Estimates, from a fitted model

Columns: ML-estimated Young's modulus [GPa]; ML-estimated formation energy [eV per atom]; ML-estimated total thermal conductivity [W/(m K)]; ML-estimated Debye temperature [K]; ML-estimated incompressibility [GPa]
Ta<sub>0.86</sub>Mn<sub>0.14</sub>N | 380 -1.13 16 450 307
holmium hexaboride (HoB<sub>6</sub>) | 200 -0.44 43 610 168
Ti0.85Nb0.15C | 470 -0.94 37 880 249
MoNi<sub>3</sub>N<sub>4</sub> | 200 -0.10 21 490 180
Hf<sub>2</sub>Nd<sub>6</sub>O<sub>5</sub>S<sub>8</sub> | 120 -2.92 1.6 310 96
InTi<sub>2</sub>O | 150 -1.51 10 350 144
Ti0.54Ta0.22V0.12Zr0.12C | 460 -0.87 18 720 253
Ni4Sb9.7Sn2.3 | 100 -0.21 18 240 81
Ti<sub>2</sub>CSe | 260 -1.21 21 620 172
V<sub>2</sub>TiO<sub>7</sub> | 90 -2.61 3.9 440 58
cubic Ta<sub>0.19</sub>Ti<sub>0.54</sub>Nb<sub>0.19</sub>V<sub>0.08</sub>C (Fm-3m) | 490 -0.85 19 740 270
Al<sub>0.41</sub>Au<sub>0.59</sub> | 110 -0.39 43 220 131